Predictions of a model fitted to DFT for known or invented materials (not simulated directly)

ML-r2SCAN meta-GGA predicts that CoFeGa [P4/mmm] has a formation energy from the elements of -0.13 eV/atom.
ML-r²SCAN+rVV10 with HSE06 band edges gives P63/mmc Mg(0001) on R-3m TlSbTe2(10-14) (remark: this method failed a lab check) a Schottky barrier to the conduction band of -0.17 eV.
ML-r²SCAN with hybrid band edges predicts that WSe₂ monolayer covered by a-AlO₀.₉₁N₀.₃₉ (remark: a learned potential made the glass; this method failed a lab check) has an E_c(Al₁O₀.₉₁N₀.₃₉) - E_c(WSe₂) of 1.14 eV.
ML-DD-RSH-CAM gives a N-on-Se substitution in LiGaCr₄Se₈ [F-43m] (remark: further charges may be stable) a transition level ε(0/1+) measured from the VBM of 0.33 eV.
ML-r2SCAN meta-GGA gives the interface between Sr and In₂AsP(001) an interfacial energy σ of -3.03 J/m^2.
ML-r²SCAN+rVV10 predicts that Os12H20Br8N2Ni3O2 [P-1] has a hole effective mass of 7.0 mₑ.
ML-r²SCAN+rVV10 predicts that Pm-3m BaSnO₃(100) with a Pbam Ca₂SnO₄(101) overlayer (remark: this method failed a lab check) has a work per unit area to separate the interface into two free surfaces of 1.80 J/m^2.
an ML model of a dielectric-dependent hybrid + SOC gives a CaGeO₃/LaSc₀.₅Al₀.₅O₃ heterostructure, (001) orientation, at the in-plane lattice constant of KTaO₃ (remark: this method failed a lab check) an E_c(LaAl₀.₅Sc₀.₅O₃) - E_c(CaGeO₃) of 3.00 eV.